Hf₂Au/Ge(110) interface by ML-r2SCAN with HSE06 band edges (remark: this method failed a lab check) => n-type Schottky barrier height 0.47 eV
crystalline W₃Ru/amorphous ZrO₂ by ML-r2SCAN (remark: a learned potential made the glass) => work of separation W_sep without relaxation 3.07 J/m^2
ZrAl₂SrO₆(001) surface [No. 2] by ML-r2SCAN => VBM depth below vacuum 5.04 eV
ScRb₂P₂S₆ [No. 14] by ML-r2SCAN+rVV10 and HSE06 => low-frequency dielectric constant 7.9